Estimated by a model fitted to DFT

We ran ML-HSE06 on a complex of a Cd substitutional on Ce and a Si substitutional on Ce in ceria (CeO2) (space group No. 225) and found that its binding energy of the complex (positive means attraction) for (Cd(Ce)-Si(Ce))^{+1} formed from Cd(Ce)^{0} + Si(Ce)^{+1} is 0.77 eV.